Properties predicted by machine learning for known or invented materials (not calculations):

Calculations on a ScNiSb(110)/CuGaO2(01-12) junction with ML-r²SCAN+rVV10 with HSE06 band edges yield a band offset VBM(film) − VBM(substrate) of 1.69 eV. Calculations on a-Si0.87B0.13O0.755N0.786 with ML-r²SCAN+rVV10 (remark: a learned potential made the glass) yield a density (d) of 2.62 g cm⁻³. Calculations on single-layer PtTe2 supported on Pd(111) with ML-r²SCAN+rVV10 yield a rigid work of separation of 1.93 J/m^2. With an ML model of the study of adsorption in HSE06 (starting from r²SCAN's structures), we obtain for the (021) surface plane of HgZn2Se3 (Cc, #9) an E_ads(H) from HSE06 of 1.15 eV.